Estimates from a network trained on simulations for possibly hypothetical materials

Crystal; Symmetry; Method; Result
La3NSe3; C2/m, #12; ML-r²SCAN and r²SCAN+rVV10; low-frequency dielectric constant 20
BeIn2S4(121) slab; Imma, #74; ML-r2SCAN; ionization potential 6.2 eV